compound  space group  method  result
Ta$_{6}$Ga$_{3}$B$_{19}$N$_{19}$  R$\bar{3}$m  ML-r2SCAN  K$_{0}$ 193 GPa
U$_{3}$Sc$_{5}$Se (110)  Pmmn  ML-RPBE  RPBE adsorption energy of OOH 1.54 eV